Estimates for ideal, clean interfaces

| crystal | theory | remark | interfacial cleavage energy [J/m2] |
|---|---|---|---|
| La(111) bonded to HfGeO4(112) (scheelite type) | surrogate r2SCAN+rVV10 | this method failed a lab check: a work of adhesion's change between two substrates | 2.84 |